Machine-learning estimates for possibly hypothetical materials (not first-principles results)

Q: What does ML-r2SCAN give for monoclinic AgZn6AlTe2S6 (Cm, monoclinic)?
A: The directionally averaged lattice thermal conductivity κl at 300 K for a monoisotopic composition (Peierls–Boltzmann equation, r2SCAN) is 3.6 W/m-K.